These calculated values have been blurred a little, so none is exact

Compound, Symmetry, Case, Method, Remark, Result
diamond-cubic Ge, Fd-3m, interstitial F next to interstitial O, approximate hybrid DFT (HSE06), -, binding energy (positive if they attract) (Fermi level at the valence band's top) 0.79 eV
wurtzite BeO, P63mc, vacancy of Be next to a vacancy of Be, approximate hybrid DFT (HSE06), v_Be–v_Be(+1) can rearrange into a lower defect; the host may rearrange around v_Be–v_Be(+1); v_Be–v_Be can rearrange into a lower defect, binding energy (positive if they attract) (v_Be(0) + v_Be(+1) → v_Be–v_Be(+1)) 0.7 eV
monoclinic ZrO2, P21/c, Ga on Zr's site next to Ta on Zr's site, approximate hybrid DFT (HSE06), -, binding energy (positive if they attract) (Ga_Zr(-1) + Ta_Zr(+1) → Ga_Zr–Ta_Zr(0)) 0.55 eV
baddeleyite-type hafnium oxide, -, carbon-zirconium pair (CO–ZrHf), approximate hybrid DFT (HSE06), C_O–Zr_Hf(+6) has rearranged away from the named sites; C_O–Zr_Hf(+6) may not be converged; the host may rearrange around C_O(+6); C_O(+6) may not be converged, binding energy (positive if they attract) (C_O(+6) + Zr_Hf(0) → C_O–Zr_Hf(+6)) -0.04 eV